{"compound": "cubic gadolinium orthoferrite (GdFeO3)", "space_group": "Pa-3, no. 205", "method": "ML-r²SCAN, quasi-harmonic to first order", "direction-averaged linear expansion coefficient α_L(300 K) computed with the r2SCAN functional [ppm/°C]": 8.8}
{"compound": "orthorhombic strontium orthogermanate (Sr2GeO4)", "space_group": "Pnma, no. 62", "method": "ML-r²SCAN, quasi-harmonic to first order", "direction-averaged linear expansion coefficient α_L(300 K) computed with the r2SCAN functional [ppm/°C]": 8.4}
{"compound": "cubic La3Ge", "space_group": "Fd-3m, no. 227", "method": "ML-r²SCAN, quasi-harmonic to first order", "direction-averaged linear expansion coefficient α_L(300 K) computed with the r2SCAN functional [ppm/°C]": 12.4}
{"compound": "trigonal Fe7GaY8O24", "space_group": "P-31m, no. 162", "method": "ML-r²SCAN, quasi-harmonic to first order", "direction-averaged linear expansion coefficient α_L(300 K) computed with the r2SCAN functional [ppm/°C]": 8.8}
{"compound": "cubic Ag7As", "space_group": "Fm-3m, no. 225", "method": "ML-r²SCAN+rVV10, quasi-harmonic to first order", "direction-averaged linear expansion coefficient α_L(300 K) computed with the r2SCAN functional [ppm/°C]": 21.6}
{"compound": "Pd4Pt3Ag", "space_group": "C2/m", "method": "ML-r²SCAN, quasi-harmonic to first order", "direction-averaged linear expansion coefficient α_L(300 K) computed with the r2SCAN functional [ppm/°C]": 11.5}
{"compound": "Mn7B13C9", "space_group": "Fm-3m", "method": "ML-r2SCAN meta-GGA", "orientation-averaged linear expansion coefficient α(300 K) [ppm/°C]": 6.2}
{"compound": "tetragonal C9H17NO6", "space_group": "I-42d, no. 122", "method": "ML-r²SCAN, quasi-harmonic to first order", "direction-averaged linear expansion coefficient α_L(300 K) computed with the r2SCAN functional [ppm/°C]": 22.8}
{"compound": "tetragonal AlCuCo", "space_group": "P4/nmm, no. 129", "method": "ML-r²SCAN, quasi-harmonic to first order", "direction-averaged linear expansion coefficient α_L(300 K) computed with the r2SCAN functional [ppm/°C]": 12.9}
{"compound": "rhombohedral AuPt", "space_group": "R-3m, no. 166", "method": "ML-r²SCAN, quasi-harmonic to first order", "direction-averaged linear expansion coefficient α_L(300 K) computed with the r2SCAN functional [ppm/°C]": 12.1}
{"compound": "orthorhombic copper germanium sulfide (Cu2GeS3)", "space_group": "Imm2, no. 44", "method": "ML-r²SCAN, quasi-harmonic to first order", "direction-averaged linear expansion coefficient α_L(300 K) computed with the r2SCAN functional [ppm/°C]": 11.5}
{"compound": "Y2MnBBi", "space_group": "Cm", "method": "ML-r²SCAN, quasi-harmonic to first order", "direction-averaged linear expansion coefficient α_L(300 K) computed with the r2SCAN functional [ppm/°C]": 11.4}
{"compound": "orthorhombic RaBiO4B", "space_group": "Pnma, no. 62", "method": "ML-r2SCAN meta-GGA", "orientation-averaged linear expansion coefficient α(300 K) [ppm/°C]": 15.7}
{"compound": "Li3Pt6Al", "space_group": "Cmmm", "method": "ML-r²SCAN, quasi-harmonic to first order", "direction-averaged linear expansion coefficient α_L(300 K) computed with the r2SCAN functional [ppm/°C]": 12.6}
{"compound": "orthorhombic V3Mn2RbO6", "space_group": "Pmma, no. 51", "method": "ML-r²SCAN, quasi-harmonic to first order", "direction-averaged linear expansion coefficient α_L(300 K) computed with the r2SCAN functional [ppm/°C]": 9.9}
{"compound": "monoclinic CuY6Te5", "space_group": "C2/m, no. 12", "method": "ML-r²SCAN, quasi-harmonic to first order", "direction-averaged linear expansion coefficient α_L(300 K) computed with the r2SCAN functional [ppm/°C]": 11.9}
{"compound": "orthorhombic NaK3Cl4O16", "space_group": "Pnma, no. 62", "method": "ML-r²SCAN, quasi-harmonic to first order", "direction-averaged linear expansion coefficient α_L(300 K) computed with the r2SCAN functional [ppm/°C]": 31.3}
{"compound": "Ni3Al4O9", "space_group": "Cm", "method": "ML-r²SCAN, quasi-harmonic to first order", "direction-averaged linear expansion coefficient α_L(300 K) computed with the r2SCAN functional [ppm/°C]": 6.4}
{"compound": "rhombohedral PaLiCSe", "space_group": "R-3m, no. 166", "method": "ML-r2SCAN meta-GGA", "orientation-averaged linear expansion coefficient α(300 K) [ppm/°C]": 15.5}
{"compound": "Pt2MnIn", "space_group": "Fm-3m", "method": "ML-r²SCAN, quasi-harmonic to first order", "direction-averaged linear expansion coefficient α_L(300 K) computed with the r2SCAN functional [ppm/°C]": 13.4}
{"compound": "CaRh6Si3Ga", "space_group": "P-6m2", "method": "ML-r²SCAN, quasi-harmonic to first order", "direction-averaged linear expansion coefficient α_L(300 K) computed with the r2SCAN functional [ppm/°C]": 8.8}
{"compound": "cubic ordered CdSe0.5S0.5", "space_group": "P-43m, no. 215", "method": "ML-r²SCAN, quasi-harmonic to first order", "direction-averaged linear expansion coefficient α_L(300 K) computed with the r2SCAN functional [ppm/°C]": 3.8}
{"compound": "Ti4Nb5ZnGeN6", "space_group": "P-6m2", "method": "ML-r²SCAN, quasi-harmonic to first order", "direction-averaged linear expansion coefficient α_L(300 K) computed with the r2SCAN functional [ppm/°C]": 7.5}
{"compound": "MnCr2Se4", "space_group": "C2/m", "method": "ML-r2SCAN meta-GGA", "orientation-averaged linear expansion coefficient α(300 K) [ppm/°C]": 13.0}